Estimates, from a fitted model

Columns: ML-estimated band gap [eV]; ML-estimated high-frequency dielectric constant; ML-estimated Debye θ [K]
Sr2PCl = 2.16 4.76 268
Ge₀.₀₅Sn₀.₉₅S = 1.14 13.2 222
Rb2AgBi0.03Sb0.97Br6 = 2.11 4.77 142
CeCuSe4 = 0.97 11.7 228
Dy₂NiO₆Pd (R3̄) = 1.58 5.5 402
BiIn₄PS₉ = 2.02 7.0 210
In2Sm(VO4)3 = 2.96 3.99 397
CsSmTe4 = 0.93 9.0 161
SiHg₄S₅.₈₅O₀.₁₅ = 2.00 7.0 170
Sn₀.₁Pb₀.₉Se₀.₇S₀.₃ = 0.19 21.6 176
CdIr₆Li₂Se₁₉Sn₄ = 0.79 10.2 198
LiI₀.₉₆Br₀.₀₄ = 5.96 3.72 198
rhenium tribromide (C2/m) = 1.75 5.1 115
Gd₂K₅S₁₀Sc₃ = 3.31 5.0 323
Ca2Hf3P4O18 = 6.42 2.97 484
GaGe = 0.72 21.9 291